Estimates from a network trained on simulations (not first-principles results):

* interface of GaN with InxGa1−xN (x = 0.1875) (substrate: ZnO(0001)): ML-HSE06+SOC (remark: this method failed a lab check) E_c(second layer) - E_c(first layer) -0.46 eV
* GaAs/Al0.1875Ga0.8125As on InP(001): ML-HSE06+SOC (remark: this method failed a lab check) E_c(second layer) - E_c(first layer) 0.14 eV
* interface of ZnTe with InAs1−xPx (x = 0.125) (substrate: InAs(001)): ML-HSE06+SOC (remark: this method failed a lab check) E_c(second layer) - E_c(first layer) -1.51 eV
* interface of InAs1−xPx (x = 0.9375) with GaSb (substrate: InAs(001)): ML-HSE06+SOC (remark: this method failed a lab check) E_c(second layer) - E_c(first layer) 0.49 eV
* interface of ZnxCd1−xSe (x = 0.4375) with Hg0.1875Cd0.125Mg0.6875Se (substrate: InP(001)): ML-HSE06+SOC (remark: this method failed a lab check) E_c(second layer) - E_c(first layer) 0.19 eV
* interface of GaP1−xSbx (x = 0.5) with InxAl1−xP (x = 0.75) (substrate: In0.0625Al0.9375As(001)): ML-HSE06+SOC (remark: this method failed a lab check) E_c(second layer) - E_c(first layer) -0.19 eV
* interface of GaAs1−xPx (x = 0.0625) with MgSe1−xTex (x = 0.125) (substrate: In0.4375Ga0.5625P(001)): ML-HSE06+SOC (remark: this method failed a lab check) E_c(second layer) - E_c(first layer) 0.25 eV
* Hg0.5625Cd0.4375S0.625Se0.375/Hg0.3125Zn0.25Cd0.4375S on In0.875Al0.125As(001): ML-HSE06+SOC (remark: this method failed a lab check) E_c(second layer) - E_c(first layer) 0.45 eV
* In0.9375Al0.0625As0.9375Sb0.0625/In0.1875Al0.8125Sb on InAs(001): ML-HSE06+SOC (remark: this method failed a lab check) E_c(second layer) - E_c(first layer) 1.28 eV
* interface of InxGa1−xAs (x = 0.875) with InxGa1−xAs (x = 0.4375) (substrate: In0.3125Al0.6875As(001)): ML-HSE06+SOC (remark: this method failed a lab check) E_c(second layer) - E_c(first layer) 0.21 eV
* interface of CdxMg1−xTe (x = 0.75) with ZnxCd1−xTe (x = 0.3125) (substrate: CdTe(001)): ML-HSE06+SOC (remark: this method failed a lab check) E_c(second layer) - E_c(first layer) -0.13 eV
* Si0.75Ge0.25/GaAs on GaAs0.6875P0.3125(001): ML-HSE06+SOC (remark: this method failed a lab check) E_c(second layer) - E_c(first layer) 0.45 eV
* interface of AlP with Zn0.5625Cd0.4375S0.625Se0.375 (substrate: InP(001)): ML-HSE06+SOC (remark: this method failed a lab check) E_c(second layer) - E_c(first layer) -0.06 eV
* interface of Si1−xGex (x = 0.9375) with Si (substrate: GaAs(110)): ML-HSE06+SOC (remark: this method failed a lab check) E_c(second layer) - E_c(first layer) -0.44 eV
* interface of In0.75Ga0.25As0.3125P0.6875 with GaAs1−xSbx (x = 0.5) (substrate: InP(001)): ML-HSE06+SOC (remark: this method failed a lab check) E_c(second layer) - E_c(first layer) 0.25 eV
* interface of InxGa1−xP (x = 0.9375) with In0.9375Ga0.0625As0.25P0.75 (substrate: In0.3125Al0.25Ga0.4375As(110)): ML-HSE06+SOC (remark: this method failed a lab check) E_c(second layer) - E_c(first layer) -0.10 eV
* Al0.375Ga0.625N/In0.25Ga0.75N on GaN(0001): ML-HSE06+SOC (remark: this method failed a lab check) E_c(second layer) - E_c(first layer) -1.10 eV
* interface of In0.5625Ga0.4375As0.8125Sb0.1875 with AlxGa1−xAs (x = 0.0625) (substrate: InP(001)): ML-HSE06+SOC (remark: this method failed a lab check) E_c(second layer) - E_c(first layer) 0.24 eV
* interface of In0.125Ga0.875As0.6875P0.3125 with GaP (substrate: AlAs0.5P0.5(001)): ML-HSE06+SOC (remark: this method failed a lab check) E_c(second layer) - E_c(first layer) -0.02 eV
* interface of HgxMg1−xS (x = 0.0625) with In0.0625Ga0.9375As0.6875Sb0.3125 (substrate: GaAs(110)): ML-HSE06+SOC (remark: this method failed a lab check) E_c(second layer) - E_c(first layer) -0.17 eV
* GaAs0.6875P0.3125/AlAs0.125P0.875 on In0.375Al0.625As(001): ML-HSE06+SOC (remark: this method failed a lab check) E_c(second layer) - E_c(first layer) -0.20 eV
* InAs/CdSe on AlAs(001): ML-HSE06+SOC (remark: this method failed a lab check) E_c(second layer) - E_c(first layer) 0.06 eV
* InAs0.6875P0.3125/AlAs0.0625Sb0.9375 on InAs(001): ML-HSE06+SOC (remark: this method failed a lab check) E_c(second layer) - E_c(first layer) 1.23 eV
* Al0.25Ga0.75As/Zn0.125Mg0.875S0.875Se0.125 on Al0.9375Ga0.0625P(001): ML-HSE06+SOC (remark: this method failed a lab check) E_c(second layer) - E_c(first layer) 0.00 eV